Neural-network predictions for materials that may not exist (not first-principles results).

ScZn₂Si₃IrPd₂ (Cm) was studied in ML-r2SCAN meta-GGA, where its minimum unscreened plasma energy over polarizations equals 3.22 eV.
SrMgCuGa₂ (Imm2) was studied in ML-r2SCAN meta-GGA, where its minimum unscreened plasma energy over polarizations equals 4.90 eV.
Sn₃O₂ (Immm) was studied in ML-r2SCAN meta-GGA, where its minimum unscreened plasma energy over polarizations equals 2.41 eV.
CrInGa (Pnma) was studied in ML-r2SCAN meta-GGA, where its minimum unscreened plasma energy over polarizations equals 2.47 eV.
Hf₈Al₁₀In₄Fe₅ (P4/nmm) was studied in ML-r2SCAN meta-GGA, where its minimum unscreened plasma energy over polarizations equals 1.26 eV.
Within ML-r2SCAN meta-GGA, Ca₂MgAu₃ (Fmmm) is found to have a minimum unscreened plasma energy over polarizations of 4.87 eV.
Within ML-r2SCAN meta-GGA, HfTaZnAu₃N₃ (Pm) is found to have a minimum unscreened plasma energy over polarizations of 1.69 eV.
Within ML-r2SCAN meta-GGA, TaIr₃Zn₂ (Cmmm) is found to have a minimum unscreened plasma energy over polarizations of 2.35 eV.
La2Rh3PdAl4 (P21/m) was studied in ML-r2SCAN meta-GGA, where its minimum unscreened plasma energy over polarizations equals 2.71 eV.
Within ML-r²SCAN+rVV10, PuBiCl (P3m1) is found to have a minimum unscreened plasma energy over polarizations of 0.34 eV.
Sn₂Ru₃Si₂ (C2/m) was studied in ML-r2SCAN meta-GGA, where its minimum unscreened plasma energy over polarizations equals 2.36 eV.
Within ML-r²SCAN+rVV10, I₂CaZn₂Ge₂ (R3̄m) is found to have a minimum unscreened plasma energy over polarizations of 0.50 eV.